Estimates, from a fitted model

ML-estimated energy gap [eV]:
barium silver zirconium selenide (BaAg2ZrSe4): 1.56
Ag2EuGeO4: 2.15
Nb6Sb2PS12: 0.56
K4PbSe3 (P4/ncc): 1.87
gallium aluminum boride (Ga0.801Al0.089B2): 1.56
Y0.7Ho0.3SeBO2: 3.21
Na2TeW2O10: 3.43
gallium aluminum niobium selenide (Ga0.8Al0.2Nb4Se8): 0.16
sodium praseodymium oxide (NaPrO2): 4.55
Ca2Cu(OH)6 (P2_1/c): 3.24
rubidium neodymium cadmium selenide (RbNdCdSe3): 2.44
RbBC5O12: 6.51
sodium lanthanum oxide (Na3LaO4): 3.77
magnesium cadmium sulfide (Mg0.2Cd0.8S): 2.86
Sc2SnS4: 1.61
Li2TiSeO6: 3.62
H0.1C0.9: 1.14
Te2HS2Cl3 (C2/c): 2.10
PbHf0.99Ti0.01O3: 3.54
Ba2YAlTe5 (Cmc21): 1.47
indium bismuth sulfide (In20.28Bi5.72S38): 1.58
cesium bismuth sulfide (CsBiS6): 1.70
PbSe3O8: 3.84
RbSrCO3Cl: 6.17